# Estimates from a network trained on simulations

When Sb in Au at 750 K is calculated with ML-r2SCAN, the grain boundary segregation free energy is -0.34 eV.

We ran ML-r2SCAN on orthorhombic Mg2CdV2O8 [Cmce] and found that its valence-band hole effective mass is 3.10 mₑ.

When a vacancy on the Te sublattice in orthorhombic Cu3NbTe2S2 [Cmm2] is calculated with ML-HSE06 (remark: further charges may be stable), the charge-state transition level (0/-) referenced to the VBM is 1.70 eV.

When the (010) surface of orthorhombic Co2BeB2 [Cmmm] is calculated with ML-r2SCAN+rVV10, the surface energy is 2.32 J m⁻².

When Co(0001) on Ti5Si3(10−10) (Mn5Si3 structure) is calculated with ML-r2SCAN+rVV10 (remark: this method failed a lab check), the ideal work of separation is 4.23 J m⁻².

We ran ML-r2SCAN+rVV10 on amorphous Nb58Si33Sc9 oxide (remark: a learned potential made the glass) and found that its formation energy per atom (E_form) is -2.95 eV atom⁻¹.

We ran ML-r2SCAN on the amorphous SiO2/HfO2 interface with 3.6×10¹⁴ thallium atoms per cm² added as an oxide layer (remark: a learned potential made the glass; this method failed a lab check; the HfO2 is largely crystalline) and found that its Vth shift is -1.157 V.

We ran ML-HSE06 + SOC on In0.375Al0.625Sb/Al0.0625Ga0.9375As0.75Sb0.25 on GaSb(001) (remark: this method failed a lab check) and found that its CBM of Al0.0625Ga0.9375As0.75Sb0.25 relative to In0.375Al0.625Sb is -1.02 eV.

When CdCaF4 [I4/mcm] is calculated with ML-r2SCAN, the heat of formation is -3.34 eV atom⁻¹.

We ran ML-PBEsol on the (0001) surface of rhombohedral UGaC2 [R-3m] and found that its surface energy is 1.00 J m⁻².

When R-3 ZnSnF6(11-20) on P42/mnm SnO2(110) is calculated with ML-r2SCAN+rVV10 (remark: this method failed a lab check), the ideal work of separation is 1.40 J m⁻².

When a Si atom occupying an Al lattice site in orthorhombic CaAlO(BO3) [Ccc2] is calculated with ML-r2SCAN with HSE06 band edges (remark: further charges may be stable), the charge-state transition level (+/0) referenced to the VBM is 5.74 eV.